ZrMo5N6 (10-1) (C2/m) | ML-BEEF-vdW, on RPBE's structures | adsorption energy ΔE_O calculated with the BEEF-vdW functional: -0.74 eV
MgZnO2 (I-42d), neutral O vacancy, O-rich | ML-DFT-r2SCAN | formation enthalpy: 5.11 eV
cubic TaN (100) grown on Li3Sb (100) | ML-r2SCAN+rVV10 (remark: this method failed a lab check) | work of separation W_sep: 1.18 J m⁻²
NbSe2 (0001) contact on Ca2Si (100) | ML-r2SCAN+rVV10 with HSE06 band edges (remark: this method failed a lab check) | n-type Schottky barrier: 0.71 eV
Li2Co2SiO6 (C2/m), temperature: 300 | ML-DFT-r2SCAN | average LTC at 300 K excluding isotope scattering, from r2SCAN Boltzmann transport calculations: 17.0 W/m·K
amorphous Sr51Al31Hf18 oxide | ML-r2SCAN+rVV10 (remark: a learned potential made the glass) | density: 4.97 g/cc
Ga3AlP4 (P-43m), Si on Al's site | ML-DFT-HSE06 (remark: further charges may be stable) | (0/+) CTL above the VBM: 2.26 eV
BaSr2Cu2La2O5S2 (I4/mmm) | ML-DFT-r2SCAN | estimated energy band gap: 2.15 eV
BaAu2Al2 (R32) | ML-DFT-r2SCAN | ΔH_f: -0.67 eV/atom
GaN (000-1)/Ta5As4 interface | ML-DFT-r2SCAN | interfacial energy: 1.41 J m⁻²
LaNiSi2 (Cmcm) | ML-DFT-r2SCAN | mean linear CTE at 300 K: 10.1 ×10⁻⁶ K⁻¹
Hf2Sc9TiN12 (P3m1) | ML-DFT-r2SCAN | shear modulus μ: 175 GPa
non-crystalline Si0.49Sr0.43Y0.08O1.11N0.28 | an ML model of a learned potential | density: 3.74 g/cc
La5BiS4 (I4/mmm) | ML-r2SCAN+rVV10 | ΔH_f: -2.19 eV/atom
AuAl5S8 (F-43m), for T = 300 K | ML-DFT-r2SCAN | lattice thermal conductivity without isotope scattering: 2.03 W/m·K
Ga2GeO5 (I41/amd) | ML-DFT-r2SCAN | average LTC at 300 K excluding isotope scattering, from r2SCAN Boltzmann transport calculations: 4.0 W/m·K